formula; symmetry; theory; formation energy [eV per atom]
Cs2CuGaI6; Pm; ML-r2SCAN+rVV10; -0.98
CaZnMnF6; P-31c, #163; ML-r2SCAN+U; -3.26
YMgRhO; F-43m; ML-r2SCAN; -1.74
LaMgAl11O19 (lanthanum magnesium aluminate); P63mc, #186; ML-r2SCAN; -3.36
KGaH3; P21/c; ML-r2SCAN; -0.22
Ir2RhSe6; C2/m, #12; ML-r2SCAN+rVV10; -0.43
La2Sn3; Immm, #71; ML-r2SCAN; -0.80
Mo5Rh6Pd; Immm, #71; ML-r2SCAN; -0.15
Zr4Sc3ZnB3Rh2; P4/nmm, #129; ML-r2SCAN; -0.67
LaIrSn2; Cmcm; ML-r2SCAN; -0.77
Fe2CoIr; P4/mmm; ML-r2SCAN; -0.17
TbFeCuGe3; Pm, #6; ML-r2SCAN; -0.33